- triclinic magnesium pyrovanadate, vacancy-mediated vanadium self-diffusion, ion charge: 3, path: the easiest: ML-r²SCAN on a learned potential's paths migration energy 1.81 eV
- Zn2PbO4 (#91), interstitial zinc (Zn(i)) diffusion, ion charge: 2, path: the easiest: ML-HSE06 on a learned potential's paths migration energy 0.33 eV
- MgNi7Se8 (#216), interstitial magnesium (Mg(i)) diffusion, ion charge: 2, path: the easiest: ML-r²SCAN on a learned potential's paths migration energy 0.53 eV
- LaIn3O6 (#26), interstitial indium (In(i)) diffusion, ion charge: 3, path: the easiest: ML-HSE06 on a learned potential's paths migration energy 0.82 eV
- In2AsP (#115), vacancy-mediated indium self-diffusion, ion charge: 3, path: the easiest: ML-r²SCAN on a learned potential's paths migration energy 1.55 eV
- K6Na4In5Ag5P10 (Ibam), Ag migration by the vacancy mechanism, charge: 2, path: the easiest: ML-HSE06 on a learned potential's paths migration energy 0.92 eV
- SrLaAgS3 (#62), interstitial sulfur (S(i)) diffusion, path: the easiest: ML-HSE06 on a learned potential's paths migration energy 0.57 eV
- bismuth oxysulphide (#58), vacancy-mediated oxygen self-diffusion, ion charge: -2, path: the easiest: ML-r²SCAN on a learned potential's paths migration energy 0.37 eV